# Learned estimates of DFT results for real and hypothetical materials (not first-principles results)

Crystal & Theory & Remark & Result \\
\hline
CaZrO3/Ba0.5Sr0.5TiO3 on BiAl0.25Sc0.75O3(001) & an ML model of a dielectric-dependent hybrid + spin-orbit coupling & this method failed a lab check & band offset VBM(CaZrO3) − VBM(Ba0.5Sr0.5TiO3) -0.77 eV \\
β-Al0.5In0.25Ga1.25O3–β-AlGaO3 heterointerface on β-AlIn0.5Ga0.5O3(001) & an ML model of a dielectric-dependent hybrid + spin-orbit coupling & this method failed a lab check & band offset VBM(β-Al0.5In0.25Ga1.25O3) − VBM(β-AlGaO3) 0.16 eV \\
PbHf0.75Ti0.25O3–KSbO3 heterointerface on Ba0.5Pb0.5Hf0.75Sn0.25O3(001) & an ML model of a dielectric-dependent hybrid + spin-orbit coupling & this method failed a lab check & band offset VBM(PbHf0.75Ti0.25O3) − VBM(KSbO3) 0.92 eV \\
LaScO3–NaNbO3 heterointerface on Sr0.5Pb0.5HfO3(001) & an ML model of a dielectric-dependent hybrid + spin-orbit coupling & this method failed a lab check & band offset VBM(LaScO3) − VBM(NaNbO3) -0.32 eV \\
LaAl0.25In0.75O3–PbTiO3 heterointerface on BaSnO3(001) & an ML model of a dielectric-dependent hybrid + spin-orbit coupling & this method failed a lab check & band offset VBM(LaAl0.25In0.75O3) − VBM(PbTiO3) -0.89 eV \\
PbSnO3–AgNbO3 heterointerface on PrScO3(001) & an ML model of a dielectric-dependent hybrid + spin-orbit coupling & this method failed a lab check & band offset VBM(PbSnO3) − VBM(AgNbO3) -0.26 eV \\
LaScO3/CaSnO3 on BiAl0.75Sc0.25O3(001) & an ML model of a dielectric-dependent hybrid + spin-orbit coupling & this method failed a lab check & band offset VBM(LaScO3) − VBM(CaSnO3) 0.97 eV \\
β-Al0.75Ga1.25O3/β-Al1.5Ga0.5O3 on β-Al0.5In0.25Ga1.25O3(010) & an ML model of a dielectric-dependent hybrid + spin-orbit coupling & this method failed a lab check & band offset VBM(β-Al0.75Ga1.25O3) − VBM(β-Al1.5Ga0.5O3) 0.17 eV \\
β-LuSc0.25Ga0.75O3–β-(Al0.25Ga0.75)2O3 heterointerface on β-Ga2O3(001) & an ML model of a dielectric-dependent hybrid + spin-orbit coupling & this method failed a lab check & band offset VBM(β-LuSc0.25Ga0.75O3) − VBM(β-Al0.5Ga1.5O3) 0.25 eV \\
LaAl0.75In0.25O3–LaAl0.25Sc0.75O3 heterointerface on Ba0.5Sr0.5TiO3(001) & an ML model of a dielectric-dependent hybrid + spin-orbit coupling & this method failed a lab check & band offset VBM(LaAl0.75In0.25O3) − VBM(LaAl0.25Sc0.75O3) -0.08 eV \\
β-Ga2O3–β-(Al0.75Ga0.25)2O3 heterointerface on β-In2O3(001) & an ML model of a dielectric-dependent hybrid + spin-orbit coupling & this method failed a lab check & band offset VBM(β-Ga2O3) − VBM(β-Al1.5Ga0.5O3) 0.33 eV \\
β-(Al0.75In0.25)2O3–β-Al0.75In0.25GaO3 heterointerface on β-In0.25Ga1.75O3(010) & an ML model of a dielectric-dependent hybrid + spin-orbit coupling & this method failed a lab check & band offset VBM(β-Al1.5In0.5O3) − VBM(β-Al0.75In0.25GaO3) -0.26 eV \\
PbTiO3–PbHfO3 heterointerface on LSAT(001) & an ML model of a dielectric-dependent hybrid + spin-orbit coupling & this method failed a lab check & band offset VBM(PbTiO3) − VBM(PbHfO3) 0.29 eV \\
β-(Al0.375Ga0.625)2O3–β-Al0.5In0.5GaO3 heterointerface on β-In0.5Ga1.5O3(−201) & an ML model of a dielectric-dependent hybrid + spin-orbit coupling & this method failed a lab check & band offset VBM(β-Al0.75Ga1.25O3) − VBM(β-Al0.5In0.5GaO3) -0.30 eV \\
CaSn0.75Ge0.25O3–Ba0.5Pb0.5Hf0.25Ti0.75O3 heterointerface on Sr0.5Ca0.5TiO3(001) & an ML model of a dielectric-dependent hybrid + spin-orbit coupling & this method failed a lab check & band offset VBM(CaSn0.75Ge0.25O3) − VBM(Ba0.5Pb0.5Hf0.25Ti0.75O3) -1.68 eV \\
β-(Al0.375Ga0.625)2O3–β-Al1.25In0.25Ga0.5O3 heterointerface on β-In0.25Ga1.75O3(010) & an ML model of a dielectric-dependent hybrid + spin-orbit coupling & this method failed a lab check & band offset VBM(β-Al0.75Ga1.25O3) − VBM(β-Al1.25In0.25Ga0.5O3) 0.17 eV \\